(H₃O)CuMo₂O₈·2H₂O (space group P1, No. 1); ML-hybrid DFT (HSE06); predicted energy band gap: 3.9 eV
BaSbF₅ (space group Cm, No. 8); ML-r²SCAN+rVV10; formation energy: -3.3 eV atom⁻¹
SrAl₂(SeO₃)₄ (space group P-1, No. 2), neutral selenium vacancy defect (VSe), Se-rich conditions; ML-DFT (r2SCAN); formation energy: 5.0 eV
Pb₂CdSiTe₄ (space group I-42m, No. 121), antisite silicon on the lead sublattice (SiPb); ML-r²SCAN+rVV10 with HSE06 band edges (remark: further charges may be stable); acceptor ionization energy (0/−): 0.8 eV
hexagonal Ti₂AlC(0001) deposited on tetragonal BaTiO₃(110); ML-r²SCAN+rVV10 with HSE06 band edges (remark: this method failed a lab check); electron injection barrier: 0.0 eV
YScAu₆ (space group C2/m, No. 12); ML-hybrid DFT (HSE06); predicted energy band gap: 0.0 eV
ZrRuSi on Si(111), with segregated Au; ML-r²SCAN with HSE06 band edges (remark: this method failed a lab check); electron injection barrier: 0.4 eV
Sn on top of c-BN(001); ML-r²SCAN with HSE06 band edges (remark: this method failed a lab check); electron injection barrier: 3.3 eV